Predictions of a model fitted to DFT for possibly hypothetical materials (not first-principles results)

When LiHgZn3InS6 (C2, #5) is calculated with ML-r²SCAN, the bulk elastic modulus is 61 GPa.
When Ag3Au3Sn10Si12 (R3m) is calculated with ML-r2SCAN+rVV10, the bulk elastic modulus is 75 GPa.